These calculated values have been blurred a little, so none is exact

We ran approximate HSE06 hybrid DFT on C on N's site next to Hf on Al's site in wurtzite AlN (P63mc) and found that its binding energy (neutral pair from neutral constituents, positive = bound) is 4.4 eV. When a pair made of substitutional carbon on the aluminum site and substitutional magnesium on the aluminum site in alpha-Al2O3 (R-3c) is calculated with approximate HSE06 hybrid DFT, the binding energy (C_Al^{••} + Mg_Al^{×} -> (C_Al-Mg_Al)^{••}, positive = bound) is 1.3 eV. When N on P's site next to N on P's site in zinc-blende InP (F-43m) is calculated with approximate HSE06 hybrid DFT, the binding energy (E_F at midgap, positive = bound) is -0.08 eV. When a pair made of substitutional sulfur on the oxygen site and substitutional zirconium on the hafnium site in monoclinic HfO2 is calculated with approximate HSE06 hybrid DFT, the binding energy (S_O^{••••} + Zr_Hf^{×} -> (S_O-Zr_Hf)^{••••}, positive = bound) is -0.16 eV. We ran approximate HSE06 hybrid DFT on Be on Ga's site next to a vacancy of As in zinc-blende GaAs (F-43m) (remark: v_As can rearrange into a lower defect) and found that its binding energy (Be_Ga′ + V_As^{•} -> (Be_Ga-V_As)^{×}, positive = bound) is 0.3 eV. When C on Si's site next to Ga on Si's site in diamond cubic Si (Fd-3m) is calculated with approximate HSE06 hybrid DFT, the binding energy (neutral pair from neutral constituents, positive = bound) is 0.11 eV. We ran approximate HSE06 hybrid DFT on a pair made of substitutional calcium on the gallium site and a fluorine interstitial defect in wurtzite GaN (remark: Ca_Ga–F_i(+1) can rearrange into a lower defect; Ca_Ga–F_i can rearrange into a lower defect; F_i can rearrange into a lower defect) and found that its binding energy (Ca_Ga^{×} + F_i^{•} -> (Ca_Ga-F_i)^{•}, positive = bound) is 0.42 eV. We ran approximate HSE06 hybrid DFT on a pair made of substitutional phosphorus on the silicon site and a hydrogen interstitial defect in β-Si3N4 and found that its binding energy (P_Si^{•} + H_i′ -> (P_Si-H_i)^{×}, positive = bound) is 1.7 eV.